# Neural-network predictions for materials that may not exist (not calculations)

compound; symmetry; system; method; remark; result
Pm-3m LuMg(110) on P63/mmc GaSe(0001); -; -; ML-r2SCAN+rVV10 with HSE06 band edges; this method failed a lab check; n-type SBH 1.14 eV
Pnma TiSi(210) on I4/mmm Sr3Ti2O7(001), fit 2; -; -; ML-r2SCAN+rVV10 with HSE06 band edges; this method failed a lab check; n-type SBH 0.10 eV
Ca2Ru2HfS5; C2/m; absolute temperature 300 K; ML-r2SCAN meta-GGA; -; isotope-pure lattice thermal conductivity (LTC) 2.38 W/mK
NiPt2Be3; P-3m1; -; ML-r2SCAN meta-GGA; -; ħω_p 6.27 eV
CuKCl2; I-42d; -; ML-HSE06+D3; -; formation energy from the elements -1.40 eV per atom
β-AlGaO3/β-Ga1.5In0.5O3 on a (001) β-Al1.5In0.5O3 substrate; -; -; an ML model of a dielectric-dependent hybrid + spin-orbit coupling; this method failed a lab check; band offset VBM(first layer) − VBM(second layer) -0.25 eV
ZrLa2Ga4(101) surface; I4/mmm; -; ML-r2SCAN meta-GGA; -; work function Φ 3.81 eV
calcium magnesium nitride (CaMg2N2); P-3m1; H_i center, in the growth environment that most promotes this defect; ML-r2SCAN with HSE06 band edges; further charges may be stable; formation energy ΔE_f with the Fermi level at the center of the bandgap 1.06 eV
GaAs/In0.3125Ga0.6875Sb on In0.625Al0.375Sb(001); -; -; ML-HSE06 + spin-orbit coupling; this method failed a lab check; band offset VBM(first layer) − VBM(second layer) -0.06 eV
monolayer BiOBr on 1T-TaSe2; -; -; ML-r2SCAN+rVV10 with HSE06 band edges; this method failed a lab check; n-type SBH 0.17 eV
LiCo12Ni7Te; Pca21; -; ML-r2SCAN meta-GGA; -; formation energy from the elements 0.03 eV per atom
lithium aluminate (LiAlO2); I41/amd; absolute temperature 300 K; ML-r2SCAN meta-GGA; -; isotope-pure lattice thermal conductivity (LTC) 20.1 W/mK
In2FeCuBiPO9; P-6m2; -; ML-r2SCAN+U+rVV10; -; rigidity modulus 53 GPa
AlAs(001) contacted by YPd3; -; -; ML-r2SCAN meta-GGA; -; interfacial energy per unit area (γ_int) 0.35 J m⁻²
a-Al–Ge–Zr–O (23.5 at.% Al, 9.3 at.% Ge, 4.5 at.% Zr and 62.8 at.% O); -; -; ML-r2SCAN+rVV10; a learned potential made the glass; Young modulus 133 GPa
β-Al0.25In0.25Ga1.5O3/β-Al2O3 on a (010) β-Al0.5In0.25Ga1.25O3 substrate; -; -; an ML model of a dielectric-dependent hybrid + spin-orbit coupling; this method failed a lab check; band offset VBM(first layer) − VBM(second layer) 0.16 eV
MgCd3(CO3)4; R-3; -; ML-r2SCAN meta-GGA; -; electron effective mass m* 0.69 m_e
C6H14N4O8Se2; Cc; -; ML-r2SCAN+rVV10; -; hole effective mass m_h* 9.2 m_e
film of V3Zr on HfO2; -; -; ML-r2SCAN meta-GGA; a learned potential made the glass; work of separation with slabs frozen at the interface geometry 3.67 J m⁻²
HgZrS2(20-3) surface; C2/m; -; ML-r2SCAN meta-GGA; -; E_surf 0.18 J m⁻²
Ge3O4N2H2; I-42d; -; ML-r2SCAN+rVV10; -; estimated VBM–CBM gap 3.82 eV
HfFeCo2S6; C2/m; (101) surface; ML-r2SCAN meta-GGA; -; E_surf 0.55 J m⁻²
molybdenum (Mo); -; copper dissolved at low concentration; ML-r2SCAN meta-GGA; -; impurity solution energy relative to its pure element 1.12 eV
GaAs0.3125Sb0.6875/In0.3125Al0.6875As0.25Sb0.75 on GaSb(001); -; -; ML-HSE06 + spin-orbit coupling; this method failed a lab check; band offset VBM(first layer) − VBM(second layer) 0.33 eV
monolayer GaS on Mg(10-10); -; -; ML-r2SCAN+rVV10 with HSE06 band edges; this method failed a lab check; n-type SBH 0.35 eV
CuPdVO6; P21212; -; ML-r2SCAN meta-GGA; -; ħω_p 0.58 eV
DyMn2Co3; P6/mmm; -; ML-r2SCAN meta-GGA; -; K_0 124 GPa
Y2RhPt5; Pbam; -; ML-r2SCAN meta-GGA; -; estimated VBM–CBM gap 0.00 eV
zirconium titanium lanthanum oxide glass (Zr0.47Ti0.46La0.07O1.965); -; -; ML-r2SCAN+rVV10; a learned potential made the glass; formation energy per atom -3.53 eV per atom
Zr6CuTe2; P-62m; (10-10) surface; ML-r2SCAN+rVV10; -; E_surf 1.52 J m⁻²
CaGd2Po4; P2/m; -; ML-r2SCAN and r2SCAN+rVV10; -; electronic part of the relative permittivity (ε_el) 9.0
film of crystalline V3Ta on ZrO2, with 7 interfacial O atoms per nm²; -; -; ML-r2SCAN meta-GGA; a learned potential made the glass; work of separation with slabs frozen at the interface geometry 3.24 J m⁻²